- tetragonal Sr2Co4P3 (space group I-4m2, tetragonal): ML-r²SCAN bare intraband plasma frequency ħω_p 2.54 eV
- tetragonal Sc5AgBi4 (space group P4/mmm, tetragonal): ML-r²SCAN bare intraband plasma frequency ħω_p 3.20 eV
- tetragonal La3Al3NiSn2Se6 (space group P-4m2, tetragonal): ML-r²SCAN bare intraband plasma frequency ħω_p 2.09 eV
- monoclinic Y4PdTeSe2 (space group P2/m, monoclinic): ML-r2SCAN+rVV10 bare intraband plasma frequency ħω_p 2.90 eV